Learned estimates of DFT results for materials that may not exist

We ran ML-DFT (r2SCAN) on the (001) surface plane of InGaI4 [Pnna, #52] and found that its ionization potential is 6.3 eV.
When the (102) surface plane of ZnGa2TiN4 [I-42m, #121] is calculated with ML-DFT (r2SCAN), the ionization potential is 5.1 eV.
When the (110) surface plane of K5CoSe4 [Cmc2_1, #36] is calculated with ML-r2SCAN+rVV10, the ionization potential is 3.3 eV.
We ran ML-r2SCAN+rVV10 on the (110) surface plane of chalcopyrite BeGeAs2 and found that its ionization potential is 5.3 eV.
When the (01-1) surface plane of Cu3Ga2Al9O18 [P-1, #2] is calculated with ML-DFT (r2SCAN), the ionization potential is 4.8 eV.
When the (001) surface plane of Ba3In2TeO9 [Immm, #71] is calculated with ML-DFT (r2SCAN), the ionization potential is 4.6 eV.
When the (001) surface plane of C4P4Te [P2_12_12_1, #19] is calculated with ML-r2SCAN+rVV10, the ionization potential is 5.3 eV.
We ran ML-r2SCAN+rVV10 on the (1-10) surface plane of CuGa2RhS5 [P1, #1] and found that its ionization potential is 5.5 eV.